Estimated by a model fitted to DFT

Compound & Space group & System & Functional & Remark & Result \\
\hline
Hf1 O4 Zr1 & Pc, #7 & Hf$_{i}$-N$_{i}$ complex, modeled as an ordered alloy & ML-predicted HSE06 & shallow levels aren't counted & trap level E$_{t}$ − E$_{v}$ (5+/3+) 1.69 eV \\
monoclinic HfO$_{2}$ & - & Li$_{Hf}$-V$_{O}$ complex & ML-predicted HSE06 & shallow levels aren't counted & trap level E$_{t}$ − E$_{v}$ (-/2-) 4.77 eV \\
m-ZrO$_{2}$ & - & Ca$_{Zr}$-P$_{O}$ complex & ML-predicted HSE06 & shallow levels aren't counted & trap level E$_{t}$ − E$_{v}$ (5+/3+) 1.59 eV \\
sapphire (Al$_{2}$O$_{3}$) & - & B$_{Al}$-C$_{Al}$ complex & estimated HSE06 & shallow levels aren't counted & trap level E$_{t}$ − E$_{v}$ (+/-) 4.6 eV \\